InSc2Bi (#59), (110) surface plane by ML-r2SCAN+rVV10 -> surface energy per unit area 0.98 J m⁻²
Ti2N/ZnO(10-10) Schottky contact by ML-r2SCAN -> specific interfacial energy -1.74 J m⁻²
Cu2As/Si(110) Schottky contact by ML-r2SCAN -> specific interfacial energy 0.47 J m⁻²
SrMg4Cr6S9O41 (#164) by ML-r2SCAN+U and HSE06 -> static ε_r 7.7
Al4GeO8 (C2/m), interstitial O by ML-r2SCAN with HSE06 band edges (remark: further charges may be stable) -> (0/+1) charge transition level above the VBM 1.37 eV
Y21Mg7Mn4 (#11) by ML-PBEsol -> electron-phonon resistivity at 300 K 250 μΩ·cm
MgGeSb2 (#122), (110) surface plane, from the bulk band edges by ML-r2SCAN+rVV10 -> VBM depth below vacuum 4.78 eV
Sn in Al at 450 K by ML-r2SCAN -> ΔG_seg (bulk → GB) -0.67 eV
Hf3Pd2CuZn3 (#189) by ML-r2SCAN -> modulus of rigidity (G) 50 GPa
Al with Re in solid solution (650 K) by ML-r2SCAN -> ΔG_seg (bulk → GB) -0.29 eV
As(0001)/1L Sb2Te3 by ML-r2SCAN+rVV10 with HSE06 band edges (remark: this method failed a lab check) -> n-SBH -0.11 eV
Y3Ag5Al6 (#71) by ML-r2SCAN -> B_0 92 GPa
Hg5HfO4(BO3)2 (#10) by ML-HSE06 -> predicted band gap 2.56 eV
film of rhombohedral ZnPdF6(01-12) on marcasite-type OsSb2(101) by ML-r2SCAN+rVV10 with HSE06 band edges -> E_v(ZnPdF6) - E_v(OsSb2) -2.95 eV
Nb(110) on YAlO3(001) (orthorhombic perovskite structure) by ML-r2SCAN+rVV10 with HSE06 band edges -> n-SBH 2.83 eV
amorphous Si56Cu44 oxynitride with 60% N by ML-r2SCAN+rVV10 (remark: a learned potential made the glass) -> mass per unit volume 3.75 g/cc